Machine-learning estimates, not calculations

At the ML-estimated r2SCAN+rVV10 level, a NdCd(100)/Na2PtO2(011) stack (remark: this method failed a lab check: work of separation) shows a work of separation of 1.2 J/m².

At the ML-estimated r2SCAN+rVV10 level, a PrPt2(111)/trigonal SiO2(10-10) stack (remark: this method failed a lab check: work of separation) shows a work of separation of 3.3 J/m².

At the ML-estimated r2SCAN+rVV10 level, a body-centered cubic W(100)/Ca2Pt3O8(0001) stack (remark: this method failed a lab check: work of separation) shows a work of separation of 3.89 J/m².

At the ML-estimated r2SCAN+rVV10 level, I4/mmm TiGa3(101) on Pm-3m SrMg(110) shows a work of separation of 1.92 J/m².

At the ML-estimated r2SCAN+rVV10 level, a RhTe(10-10)/Bi2OS2(001) stack (remark: this method failed a lab check: work of separation) shows a work of separation of 0.33 J/m².

At the ML-estimated r2SCAN+rVV10 level, Pnnm Zr2Se(100) on P63/mmc SrIn2P2(0001) (remark: this method failed a lab check: work of separation) shows a work of separation of 1.51 J/m².

According to ML-estimated r2SCAN+rVV10, Pnma NiSi(001) on Fm-3m Co2MnSi(111) has a work of separation of 4.34 J/m².

At the ML-estimated r2SCAN+rVV10 level, a HfGe2(010)/BaSe3(100) stack (remark: this method failed a lab check: work of separation) shows a work of separation of 1.98 J/m².

At the ML-estimated r2SCAN+rVV10 level, Cmcm AgCuS(010) on Pa-3 PtP2(100) shows a work of separation of 1.55 J/m².

At the ML-estimated r2SCAN+rVV10 level, a LaNi2(110)/t-ZrO2(100) stack (remark: this method failed a lab check: work of separation) shows a work of separation of 1.95 J/m².

At the ML-estimated r2SCAN+rVV10 level, a LaRu2(110)/NbRu(110) stack shows a work of separation of 4.21 J/m².

At the ML-estimated r2SCAN+rVV10 level, Al(111) in contact with Ta3N5(110) (remark: this method failed its lab check) shows a work of separation of 1.3 J/m².

At the ML-estimated r2SCAN+rVV10 level, a PbI2(0001)/MgAl2Se4(0001) stack shows a work of separation of 0.17 J/m².

At the ML-estimated r2SCAN+rVV10 level, Fd-3m SrPd2(100) on Pnma NdScO3(100) (remark: this method failed a lab check: work of separation) shows a work of separation of 1.4 J/m².

According to ML-estimated r2SCAN+rVV10, Fm-3m YB12(111) on Pmmn Cu3Ge(100) has a work of separation of 3.15 J/m².

At the ML-estimated r2SCAN+rVV10 level, a TaRu(101)/NiGe(001) stack shows a work of separation of 3.35 J/m².

At the ML-estimated r2SCAN+rVV10 level, a Th(110)/Ir(100) stack shows a work of separation of 5.03 J/m².

According to ML-estimated r2SCAN+rVV10, a NiAl(110)/orthorhombic CsPbBr3(010) stack (remark: this method failed a lab check: work of separation) has a work of separation of 0.56 J/m².

At the ML-estimated r2SCAN+rVV10 level, a Pt2Ge3(201)/FeNi3(100) stack shows a work of separation of 3.63 J/m².

According to ML-estimated r2SCAN+rVV10, a NbAs2(001)/As2SO6(001) stack (remark: this method failed a lab check: work of separation) has a work of separation of 1.16 J/m².

At the ML-estimated r2SCAN+rVV10 level, a ScSe(100)/YIr2(111) stack shows a work of separation of 2.32 J/m².

According to ML-estimated r2SCAN+rVV10, a W2C(010)/PdTe2(0001) stack has a work of separation of 2.44 J/m².

According to ML-estimated r2SCAN+rVV10, a TaNi2(110)/Ti2O(10-10) stack has a work of separation of 4.81 J/m².

According to ML-estimated r2SCAN+rVV10, a ZrTe5(010)/PtSb(10-10) stack has a work of separation of 0.26 J/m².